Calculated results with some random noise added

compound & space group & case & functional & remark & result \\
\hline
WSe2 & P63/mmc & interstitial oxygen diffusion, bulk 2H, charge 0 & approximate r2SCAN & - & migration barrier (within the (0 0 1) plane) 2.34 eV \\
C & Fd-3m & Ga on interstitial sites with charge +1, diamond-cubic & approximate HSE06 & - & long-range migration barrier (along [0 1 1]) 3.34 eV \\
InGaAs2 & P-4m2 & Ru interstitial [+2], ordered zinc-blende & approximate r2SCAN & At the highest saddle the closed shell isn't the lowest electronic state; If the spin changes on the way, to 2 unpaired electrons, the barrier in r2SCAN could be as low as 0.74 eV; If the spin changes on the way, to 2 unpaired electrons, the barrier in HSE06 could be as low as 0.81 eV & hopping barrier for long-range diffusion (within the (0 0 1) plane) 0.82 eV \\
quartz-type GeO2 & - & Cu(i) carrying total charge +2, unpaired electrons: 1 & approximate r2SCAN & - & rate-limiting migration barrier (along [0 0 1]) 0.36 eV \\